Neural-network predictions for known or invented materials (not calculations)

Calculations on tetragonal As4O13Y2 (space group #76) with ML-r²SCAN yield a largest longitudinal e of 0.09 C/m².
With ML-r²SCAN, we obtain for orthorhombic AlFrNi3O8Y2 (space group #26) a largest longitudinal e of 0.14 C/m².
With ML-r²SCAN+rVV10 and r²SCAN, we obtain for triclinic AgHg3InS4Te (space group #1) a largest longitudinal e of 0.62 C/m².
Calculations on Al2SbAs (space group P-4m2) with ML-r²SCAN+rVV10 and r²SCAN yield a largest longitudinal e of 0.11 C/m².
With ML-r²SCAN, we obtain for La2Zr2O7 (space group Cmc21) a largest longitudinal e of 2.28 C/m².
Calculations on tetragonal Ag3B3S12SeZn6 (space group #121) with ML-r²SCAN yield a largest longitudinal e of 0.18 C/m².
Calculations on trigonal Cu7Se16Sr2Zn7 (space group #156) with ML-r²SCAN yield a largest longitudinal e of 0.19 C/m².
With ML-r²SCAN, we obtain for trigonal calcium dodecahydro-closo-dodecaborate (space group #159) a largest longitudinal e of 0.20 C/m².